Estimated by a model fitted to DFT

Li(110)–CuAl2-structured Ta2Si(112) interface by ML-r²SCAN+rVV10 (remark: this method has passed no lab check, and failed one on pairs that react) => work of separation 2.12 J/m²
film of rhombohedral RbNdSe2(10-14) on hexagonal Na3P(10-10) by ML-r²SCAN+rVV10 => work of separation 0.46 J/m²
P63/mmc Ta2AlC(0001) on Pm-3m Ti3AlC(111) by ML-r²SCAN+rVV10 => work of separation 6.34 J/m²
film of B3 BeTe(111)B on trigonal MgBe2N2(0001) by ML-r²SCAN+rVV10 => work of separation 0.78 J/m²
film of hexagonal TiB2(0001) on cubic PdCu3(111) by ML-r²SCAN+rVV10 => work of separation 4.63 J/m²
film of tetragonal Sn(100) on tetragonal LaCuOS(001) by ML-r²SCAN+rVV10 (remark: this method failed a lab check: work of separation) => work of separation 1.34 J/m²
CuZn(110)–rock salt-structured NbC(001) interface by ML-r²SCAN+rVV10 (remark: this method has passed no lab check, and failed one on pairs that react) => work of separation 1.94 J/m²
film of CsCl-type VTc(100) on cubic CdTe(100) by ML-r²SCAN+rVV10 (remark: this method failed a lab check: work of separation) => work of separation 2.34 J/m²
film of hexagonal TiB2(10-11) on 3C-Ag(110) by ML-r²SCAN+rVV10 => work of separation 2.16 J/m²
film of cubic SrPd2(100) on face-centered cubic Pt(111) by ML-r²SCAN+rVV10 => work of separation 2.99 J/m²
film of C49 HfGe2(001) on rhombohedral RbLuSe2(10-14) by ML-r²SCAN+rVV10 (remark: this method failed a lab check: work of separation) => work of separation 0.65 J/m²
P-3m1 SrMg2Sb2(10-11) on Fm-3m PbTe(100) by ML-r²SCAN+rVV10 => work of separation 0.68 J/m²
film of face-centered cubic Pt(110) on cubic FeNi3(110) by ML-r²SCAN+rVV10 => work of separation 4.68 J/m²
film of body-centered cubic V(110) on rhombohedral Ba3Nb2O8(0001) by ML-r²SCAN+rVV10 (remark: this method failed a lab check: work of separation) => work of separation 0.35 J/m²
Rh(001)–Ca-terminated orthorhombic perovskite-structured CaZrO3(010) interface by ML-r²SCAN+rVV10 (remark: this method failed a lab check: a work of adhesion's change between two substrates) => work of separation 1.45 J/m²
film of tetragonal Nb5Ge3(110) on bct In(101) by ML-r²SCAN+rVV10 => work of separation 2.37 J/m²